Machine-learning estimates for possibly hypothetical materials (not simulated directly)

HgGa2Te4 [I-4] / ML-HSE06 hybrid DFT / electronic permittivity 9.3
tetragonal Mg₅Zr₃(102) surface [#123] / ML-r2SCAN meta-GGA / work function 3.81 eV
SnSiTe3 [P-31m], neutral Te vacancy, Te-rich / ML-r²SCAN+rVV10 / formation energy 1.40 eV
amorphous yttrium tantalum oxide (Ta/(Y+Ta) = 0.09) / ML-r2SCAN meta-GGA (remark: a learned potential made the glass) / predicted gap with tail states 3.94 eV
monoclinic InNbO₄, Br_O / ML-r²SCAN with HSE06 band edges (remark: further charges may be stable) / transition level above valence band (+1/0) 3.94 eV
Mg4MnZn10 [Cmcm] / ML-r2SCAN meta-GGA / shear modulus 34.6 GPa
monolayer WSSe (S side down) on In(001) / ML-r²SCAN+rVV10 with HSE06 band edges (remark: this method failed a lab check) / electron barrier 0.36 eV
CaP2 [P21/c] / ML-r²SCAN+rVV10 / mean lattice thermal conductivity with one isotope of each element at 300 K by the Boltzmann equation in r2SCAN 2.30 W/(m K)
a-Si-Mg-O-N (cation ratio Si:Mg = 91:9, N/(N+O) = 0.27) / ML-r2SCAN meta-GGA (remark: a learned potential made the glass) / formation energy -2.32 eV/atom
Si₁₋ₓGeₓ (x = 0.90625)/In₀.₃₁₂₅Al₀.₁₈₇₅Ga₀.₅P heterojunction, coherently strained to (001)-oriented Si₀.₇₅Ge₀.₂₅ / ML-HSE06 + spin-orbit coupling (remark: this method failed a lab check) / electron barrier from the first layer into the second 0.10 eV
CaF₂(111)/CuNbO₃(021) / ML-r²SCAN+rVV10 (remark: this method failed a lab check) / work of separation 0.74 J/m²
a-Al-Sc-La-Hf-O-N (cation ratio Al:Sc:La:Hf = 68:11:11:10, N/(N+O) = 0.46) / ML-r²SCAN+rVV10 (remark: a learned potential made the glass) / formation energy -2.46 eV/atom
monoclinic BaYGaS₄ [#11] / ML-r²SCAN+rVV10, quasi-harmonic to first order / mean linear thermal expansion at 300 K by r2SCAN 14.3 10⁻⁶/K
cubic GdMnPt₄ [#216] / ML-r2SCAN meta-GGA / shear modulus 73 GPa
amorphous Hf47Ta24B17Mg12 oxide / ML-r2SCAN meta-GGA (remark: a learned potential made the glass) / static dielectric constant 15.7
tetragonal V₂Ru₃In(001) surface [#123] / an ML model of the study of adsorption in HSE06+D4 (starting from r²SCAN+rVV10's structures) / adsorption energy of H by HSE06+D4 -0.46 eV